# Machine-learning estimates for known or invented materials

| Compound | Symmetry | Case | Theory | Remark | Result |
|---|---|---|---|---|---|
| ScRe2 on O-terminated diamond(111) | - | - | ML-r²SCAN with HSE06 band edges | this method failed a lab check | Φ_Bn 3.93 eV |
| orthorhombic Cr3C2(001)/cubic BaSe(100) contact | - | - | ML-r²SCAN+rVV10 with HSE06 band edges | this method failed a lab check | Φ_Bn 0.21 eV |
| orthorhombic Sc12Pd2Ru5Rh5 | Immm | interstitial Rh diffusion, path: the easiest | ML-r²SCAN on a learned potential's paths | - | migration energy 0.73 eV |
| cubic BaMg(SeO3)2 | Pa-3 | (210) slab | ML-r²SCAN | - | E_surf 0.58 J/m² |
| LaOsPd4 | Cmmm | - | ML-r²SCAN | - | heat of formation -0.38 eV per atom |
| cubic BP(110)/tetragonal Ga2AsP(100) [zincblende (110)] junction | - | - | ML-r²SCAN+rVV10 with HSE06 band edges | - | valence-band edge of BP above that of Ga2AsP 0.02 eV |
| Ge/AlP0.9375Sb0.0625 on Ge(001) | - | - | ML-HSE06 + SOC | this method failed a lab check | valence-band edge of Ge above that of AlP0.9375Sb0.0625 1.22 eV |
| orthorhombic manganese orthotitanate | Fddd | - | ML-r²SCAN+U+rVV10 | - | estimated VBM–CBM gap 2.34 eV |
| Pd(001) on NaCl(001) (rock salt structure) | - | - | ML-r²SCAN+rVV10 with HSE06 band edges | - | Φ_Bn 2.88 eV |
| Zn2TeO4 | C2/c | Te on Zn's site | ML-r²SCAN with HSE06 band edges | further charges may be stable | ε(0/+) − E_v 2.13 eV |
| cubic LaCu24Al7 | Pm-3m | (110) slab | ML-r²SCAN | - | E_surf 1.59 J/m² |
| Fm-3m Pt(100) on I4/mmm Bi2O2Te(112) | - | - | ML-r²SCAN+rVV10 with HSE06 band edges | this method failed a lab check | Φ_Bn -0.31 eV |
| Sn(101)/ML ZrS2 contact | - | - | ML-r²SCAN+rVV10 with HSE06 band edges | this method failed a lab check | Φ_Bn 0.32 eV |
| Ru3As2 | P21/m | Ru and As on each other's sites, charge: 0 | ML-r²SCAN | - | energy required to interchange two atoms on nearby lattice sites 2.55 eV |
| La2GeTe2ClF3 | P4/nmm | - | ML-r²SCAN | - | estimated VBM–CBM gap 0.59 eV |
| Sr(111)/Ta2Si(101) interface | - | - | ML-r²SCAN+rVV10 | this method failed a lab check | work of separation (WoS) 1.99 J/m² |